Crystal	Functional	Remark	Electron barrier from the first layer into the second [eV]
InAs/AlxGa1−xSb (x = 0.25) interface on a (110) InP substrate	ML-HSE06 with spin–orbit coupling	this method failed a lab check	0.9